These calculated values have been blurred a little, so none is exact

AlN [P63mc], Na migration by the interstitial mechanism, wurtzite, charge +1 by approximate r2SCAN (remark: r2SCAN's barrier changed by +0.40 eV from the smaller supercell to the larger, so it may not be converged in the cell's size) -> energy barrier for migration within the (0 0 1) plane 1.52 eV
monoclinic hafnium oxide [P2₁/c], yttrium–tin complex (Y(Hf)–Sn(Hf)) by approximate HSE06 -> (0/+) donor level above the valence band 0.22 eV
silicon, indium–boron complex (In(Si)–B(Si)) by approximate HSE06 -> binding energy of the complex (> 0 is attractive) for B(Si)⁻ + In(Si)⁰ → (B(Si)–In(Si))⁻ -0.05 eV
beta-Si3N4 [P63/m], P on Si's site next to P on Si's site by approximate HSE06 (remark: some electrons of P_Si–P_Si(-4) may be the host's own; P_Si–P_Si(-4) may not be converged; some electrons of P_Si(-3) may be the host's own) -> binding energy of the complex (> 0 is attractive) for P(Si)³⁻ + P(Si)⁻ → (P(Si)–P(Si))⁴⁻ -0.7 eV
cubic diamond (carbon), tin–magnesium complex (Sn(C)–Mg(C)) by approximate HSE06 -> binding energy of the complex (> 0 is attractive) for Mg(C)⁰ + Sn(C)⁰ → (Mg(C)–Sn(C))⁰ 5.32 eV
monoclinic HZO [Pc], strontium–lanthanum complex (Sr(Hf)–La(Hf)), chemically ordered alloy by approximate HSE06 -> binding energy of the complex (> 0 is attractive) for E_F at midgap -0.45 eV
4H-SiC [P63mc], P on C's site next to Sc on Si's site by approximate HSE06 -> binding energy of the complex (> 0 is attractive) for P(C)⁺ + Sc(Si)⁰ → (P(C)–Sc(Si))⁺ 0.62 eV
gallium nitride, diffusion of gallium-site beryllium via gallium vacancies, q=-4 by approximate r2SCAN (remark: The guest and the vacancy have formal charges of one sign, so they may repel, and be kept together only by the definition) -> energy barrier for migration within the (0 0 1) plane 1.83 eV
zinc oxide, hydrogen–hydrogen complex (Hᵢ–Hᵢ) by approximate HSE06 -> (0/2+) transition level above the valence band 2.72 eV
rutile titanium dioxide [P4₂/mnm], interstitial nitrogen (Nᵢ) diffusion, q=+3 by approximate HSE06 -> ΔE_m for 3D migration 1.21 eV
cubic Y2O3 [Ia-3], Zr on Y's site next to Zr on Y's site by approximate HSE06 -> binding energy of the complex (> 0 is attractive) for E_F at midgap -0.14 eV
hexagonal boron nitride [P6₃/mmc], interstitial hafnium (Hfᵢ) diffusion, q=+2, unpaired electrons: 2 by approximate HSE06 -> energy barrier for migration within the (0 0 1) plane 0.39 eV
cubic BAs [F-43m], Be on B's site next to Si on As's site by approximate HSE06 -> binding energy of the complex (> 0 is attractive) for neutral pair from neutral constituents -0.59 eV
θ-alumina [C2/m], hydrogen–hydrogen complex (Hᵢ–Hᵢ) by approximate HSE06 -> (2-/0) transition level above the valence band 5.22 eV
bixbyite In2O3 [Ia-3], Sn on In's site next to a vacancy of O by approximate HSE06 -> binding energy of the complex (> 0 is attractive) for Sn(In)⁺ + Va(O)⁺ + e⁻ → (Sn(In)–Va(O))⁺ -0.18 eV
rutile tin dioxide, nitrogen–fluorine complex (N(O)–F(O)) by approximate HSE06 (remark: F_O–N_O(+5) may not be converged; the host may rearrange around F_O–N_O(+5)) -> (+/5+) transition level above the valence band 0.3 eV
hexagonal lanthanum oxide [P3̄m1], interstitial phosphorus (Pᵢ) diffusion, q=+5 by approximate r2SCAN (remark: The lowest form's or the saddle's largest moves, in the smaller cell and then in HSE06, add up to over 0.8 Å, so HSE06's value is less sure) -> energy barrier for migration within the (0 0 1) plane 2.7 eV
monoclinic zirconia [P2₁/c], hydrogen–vacancy complex (Hᵢ–Va(Zr)) by approximate HSE06 (remark: the host may rearrange around v_Zr–H_i(0); the host may rearrange around v_Zr(-1); v_Zr can rearrange into a lower defect) -> binding energy of the complex (> 0 is attractive) for Va(Zr)⁻ + Hᵢ⁺ → (Va(Zr)–Hᵢ)⁰ 1.62 eV
HfSiO4 [I41/amd], Al on Si's site next to N on O's site by approximate HSE06 (remark: Al_Si–N_O(+6) has rearranged away from the named sites; Al_Si–N_O(+6) may not be converged; Al_Si–N_O(+4) has rearranged away from the named sites) -> (4+/6+) transition level above the valence band 0.3 eV
2H-molybdenum disulfide [P6₃/mmc], vacancy–chlorine complex (Va(S)–Cl(S)) by approximate HSE06 (remark: Cl_S–v_S(+1) has its parts in two layers) -> (0/+) donor level above the valence band -0.27 eV
CdTe [F-43m], Na migration by the vacancy mechanism, zinc-blende, on Cd's site, paired with a vacancy of Cd, charge -3 by approximate HSE06 (remark: The guest and the vacancy have formal charges of one sign, so they may repel, and be kept together only by the definition; In r2SCAN a form with the empty site further from the guest, or the host further rearranged, lies up to 0.2 eV below the lowest compact form) -> ΔE_m for 3D migration 1.43 eV
germanium, sulfur–bismuth complex (S(Ge)–Bi(Ge)) by approximate HSE06 -> binding energy of the complex (> 0 is attractive) for E_F at the CBM 0.89 eV
monoclinic IGZO [P2/m], tin–fluorine complex (Sn(Ga)–F(O)), chemically ordered alloy by approximate HSE06 -> binding energy of the complex (> 0 is attractive) for neutral pair from neutral constituents -0.35 eV
beta-Ga2O3 [C2/m], S on O's site by approximate HSE06 -> (0/2+) transition level below the conduction band 2.73 eV
orthorhombic yttrium fluoride [Pnma], interstitial aluminum (Alᵢ) diffusion, q=+1 by approximate r2SCAN -> migration barrier E_m in the [0 1 0] direction 0.46 eV
zinc-blende SiGe, hydrogen–phosphorus complex (Hᵢ–P(Si)), chemically ordered alloy by approximate HSE06 (remark: P_Si–H_i(+2) can rearrange into a lower defect) -> (0/2+) transition level above the valence band 0.04 eV
gallium phosphide, vacancy–tellurium complex (Va(Ga)–Te(P)) by approximate HSE06 (remark: v_Ga can rearrange into a lower defect) -> binding energy of the complex (> 0 is attractive) for Te(P)⁺ + Va(Ga)⁻ → (Te(P)–Va(Ga))⁰ 1.14 eV
rutile GeO2 [P42/mnm], N on O's site next to N on O's site by approximate HSE06 (remark: the host may rearrange around N_O–N_O(+4)) -> (3+/4+) transition level above the valence band 0.1 eV
tetragonal strontium titanate [I4/mcm], scandium–sodium complex (Sc(Ti)–Na(Sr)) by approximate HSE06 (remark: sensitive to the host's soft mode; the perfect host can distort, which the reference lacks; the host may rearrange around Na_Sr–Sc_Ti(0)) -> binding energy of the complex (> 0 is attractive) for neutral pair from neutral constituents 0.25 eV
WSe2 [P63/mmc], Si migration by the interstitial mechanism, bulk 2H, charge 0 by approximate r2SCAN -> energy barrier for migration within the (0 0 1) plane 1.82 eV
gallium antimonide, interstitial potassium (Kᵢ) diffusion, q=+1 by approximate HSE06 -> ΔE_m for 3D migration 1.73 eV
magnesium oxide, interstitial sodium (Naᵢ) diffusion, q=+1 by approximate r2SCAN -> ΔE_m for 3D migration 0.71 eV